The ML-estimated melting temperature of V3Ru is of order 2000 K.
Keep in mind that the ML-estimated T_m of K0.3Rb0.7VO3 is 960 K.
Recall that the ML-estimated melting point of La26Co8Al9 is 1000 K.
K8PbO6 exhibits an ML-estimated melting point of 1100 K.